Rough figures, taken from calculations and perturbed at random.

For Cl_i at the In0.5Al0.5As/In0.5Ga0.5As(001) heterointerface (sheet concentration of 1.44×10¹⁴ atoms/cm²), the approximate HSE06 E(solute at interface) − E(solute in bulk In0.5Ga0.5As) is about -0.2 eV.
Next is hexagonal SrAgP(0001) deposited on A-Nd2O3(01-11) (remark: 4f levels left out), where approximate r2SCAN+rVV10 with HSE06 band edges puts the VBM of the film relative to the substrate at 4.1 eV.
Approximate r2SCAN with HSE06 band edges Schottky barrier height for holes for 6H-SiC(000-1) covered by Mg2Au (remark: this method failed its lab check): 2.63 eV.
Within approximate r2SCAN+rVV10 with HSE06 band edges, the VBM of the bottom layer relative to the top layer for a vertical HgI2/GaS heterostructure of monolayers (remark: this method failed a lab check: barrier for holes) comes to -0.24 eV.
Applied to O in place of As or P at the interface of In0.5Ga0.5As on InP(001) (1.43×10¹⁴ per cm²), approximate HSE06 gives the E(solute at interface) − E(solute in bulk InP) as about -0.05 eV.
Approximate HSE06 puts the (0/2-) thermodynamic transition level above the valence band edge for an oxygen vacancy defect in wurtzite BeO at about 9.07 eV.
With exchange and correlation described by approximate r2SCAN with HSE06 band edges, the Schottky barrier height for holes for Ge(110) covered by PdSn (remark: this method failed its lab check) is -0.25 eV.
Evaluating the binding energy Eb for EF = Ev + Eg/2 (isolated defects minus complex) for interstitial H next to interstitial H in zinc-blende SiGe (F-43m, an ordered alloy) with approximate HSE06 gives about 1.6 eV.
For the vacancy formation energy for diffusion of nickel-site palladium via nickel vacancies in Ni (Fm-3m, No. 225, fcc), the approximate r2SCAN value is 1.48 eV.
Q: What is the approximate r2SCAN binding energy Eb for Ca_Ga′ + Sn_Ga^• → (Ca_Ga-Sn_Ga)^× (isolated defects minus complex) for a substitutional calcium impurity at the gallium site paired with a substitutional tin impurity at the gallium site in wurtzite GaN? A: 0.52 eV.
